Learned estimates of DFT results for materials that may not exist:

Formula & Symmetry & Functional & Result \\
\hline
Mg$_3$Zn$_3$Hg$_2$Te$_8$ & P$\bar{4}$3m, cubic & ML-r²SCAN and r²SCAN+rVV10 & electronic dielectric constant 7.46 \\
BaMgSe2 & R-3m & ML-DFT-HSE06 & electronic dielectric constant 5.49 \\
CaLaCo$_2$O$_8$ & I$\bar{4}$, tetragonal & ML-r²SCAN+U and HSE06 & electronic dielectric constant 5.54 \\
Rb$_6$CdTe$_4$S$_6$ & Cc, monoclinic & ML-DFT-r2SCAN & clamped-ion permittivity ε$_∞$ computed with the r2SCAN functional 4.60 \\
Sr$_3$V$_2$O$_3$P$_4$ & P6$_3$, hexagonal & ML-r²SCAN+U and HSE06 & electronic dielectric constant 7.25 \\
Sr$_2$ZrTiO$_6$ & I4/m, tetragonal & ML-DFT-r2SCAN & clamped-ion permittivity ε$_∞$ computed with the r2SCAN functional 4.80 \\
gallium(III) fluoride & Pm$\bar{3}$m, cubic & ML-HSE06, on the structure from r²SCAN & electronic contribution to the relative permittivity at the HSE06 level 2.05 \\
Ba$_2$HfO$_4$ & I4$_1$/acd, tetragonal & ML-DFT-HSE06 & electronic dielectric constant 3.88 \\
InYO$_3$ & R3m, rhombohedral & ML-DFT-r2SCAN & clamped-ion permittivity ε$_∞$ computed with the r2SCAN functional 3.99 \\
MgGa$_2$SiAs$_4$ & I$\bar{4}$2m, tetragonal & ML-r²SCAN and r²SCAN+rVV10 & electronic dielectric constant 10.2 \\
Cs2MgZn2Te4 & Ibam & ML-DFT-r2SCAN & clamped-ion permittivity ε$_∞$ computed with the r2SCAN functional 5.20 \\
TlHoS$_2$ & R$\bar{3}$m, rhombohedral & ML-HSE06, on the structure from r²SCAN+rVV10 & electronic contribution to the relative permittivity at the HSE06 level 6.46 \\
BaSnO$_2$ & Pmmn, orthorhombic & ML-DFT-HSE06 & electronic dielectric constant 4.83 \\
V2O2(Se2O5)(SeO3)2 & Pc & ML-DFT-HSE06 & electronic dielectric constant 4.08 \\
MgBeS2 & P-4m2 & ML-r²SCAN and r²SCAN+rVV10 & electronic dielectric constant 4.38 \\
YNbCo2Sb2 & P-4m2 & ML-DFT-r2SCAN & electronic dielectric constant 18.8 \\